# Machine-learning estimates for possibly hypothetical materials

Calculations on Yb₂Mn(WO₄)₂(TeO₃)₂ (No. 2) with ML-r²SCAN+U yield an electron effective mass of 39 m₀. Calculations on a Bi interstitial in BiTa₇O₁₉ (No. 188) with ML-r²SCAN with HSE06 band edges (remark: further charges may be stable) yield an acceptor ionization energy (−/0) of 3.8 eV. Calculations on Ni₂GeRe₂TeO₁₄ (No. 2) with ML-DD-r²SCANH with spin-orbit coupling yield a predicted band gap E_g of 5.3 eV. With ML-r²SCAN+rVV10, we obtain for Li₃TaSe₃S (No. 160) (remark: without LO-TO splitting) a highest Γ-point phonon frequency of 463 cm-1. With ML-r²SCAN+rVV10, we obtain for a film of SrGd₂O₄ (100) (Pnma) on Li₂S (110) (Fm3̄m) (remark: this method failed a lab check) a W_sep of 0.9 J m-2. With ML-r²SCAN+rVV10, we obtain for Ba₃Li₃TbY₂Cl₁₈ (No. 163) an electron effective mass of 9 m₀. With ML-r2SCAN, we obtain for glassy Co₆₁Cr₃₀Zr₉ (remark: a learned potential made the glass; the modulus is about 15% above a fully relaxed glass's) a Young's modulus E of 133 GPa. Calculations on the (121) face of MoIrP (No. 62) with ML-r2SCAN yield a surface energy γ of 2.0 J m-2.